Neural-network predictions (not simulated directly)

ML-r2SCAN+U run on F₆Ni₂Pb (P3̄1m) finished: hole effective mass m_p* = 1.96 m_0
ML-r2SCAN+U run on FrCr(CO3)2 (R-3) finished: hole effective mass m_p* = 6.0 m_0